Calculated results with some random noise added

quartz-type GeO2, single P atom replacing Ge immediately neighbouring Al substituting for Ge | approximate HSE06 (remark: the host may rearrange around Al_Ge–P_Ge(-2); Al_Ge–P_Ge(-2) may not be converged; at or just beyond a band edge in HSE06) | ε(0/-2) measured down from the conduction band edge: -0.55 eV
monoclinic HfO2, In_Hf-Nb_Hf complex | approximate HSE06 | 0/-1 thermodynamic level below the CBM: 1.56 eV
diamond cubic Si, palladium atom occupying a silicon site next to interstitial hydrogen | approximate HSE06 | transition level below conduction band (0/-1): -0.11 eV
beta-Si3N4 (space group P63/m), missing nitrogen atom | approximate HSE06 | energy of the -1/-2 transition below the conduction band bottom: 1.12 eV